Neural-network predictions for real and hypothetical materials (not simulated directly):

ML-r2SCAN run on SrCa4Ir3Pd3 in P321, #150 finished: plasma frequency ωp = 2.46 eV
an ML model of the study of adsorption in HSE06 (starting from r²SCAN's structures) run on BeNb6NO3 in I4mm, (100) surface finished: oxygen adsorption energy calculated with the HSE06 hybrid functional = -2.13 eV
ML-r2SCAN run on La2Pt6Sb in C2/m, #12 finished: predicted energy gap = 0.00 eV
ML-r²SCAN+U run on Ca3Mn2W2O12 in P1, #1 (remark: without LO-TO splitting) finished: top zone-centre optical mode = 874 cm-1
ML-r²SCAN+U run on Na3VSiO4(BO3) in P21/m finished: formation energy = -2.60 eV per atom
ML-r2SCAN run on V3CrIr6 in P21/m, #11 finished: formation energy = -0.47 eV per atom
ML-r2SCAN run on Ba4La4Mg3PtO15 in P63mc, #186 finished: hole mass = 7.6 m₀
ML-r2SCAN run on interface between NbPd3 and Ga2AsSb(001) finished: interface energy E_int = 0.29 J m⁻²
ML-HSE06 run on MgTa2O6 in P42/mnm, (100) surface, from the bulk band edges finished: ionization potential = 9.05 eV
ML-r²SCAN on a learned potential's paths run on BaZrWO6 in P-31c, #163, O vacancy (V_O) diffusion, ion charge: -2, path: the easiest finished: activation energy for migration = 1.06 eV
ML-PBEsol run on CaAg4Cd in Cmmm finished: bulk modulus B = 76 GPa
ML-r²SCAN+rVV10 run on Mn2Te4Se7SO4 in R3m, #160 (remark: without LO-TO splitting) finished: top zone-centre optical mode = 748 cm-1